Estimated by a model fitted to DFT

Q: What does estimated DFT-HSE06 give for the La_Hf–Si_O center in ferroelectric orthorhombic HfO2 (remark: shallow levels aren't counted)?
A: The Ec − ε(+/3+) is 3.14 eV.